Estimated by a model fitted to DFT

| Formula | Method | Ideal work of separation (W$_{sep}$) [J/m²] |
|---|---|---|
| R-3m KLaO$_{2}$(0001) with a Fm-3m PbSe(100) overlayer | estimated r2SCAN+rVV10 | 0.27 |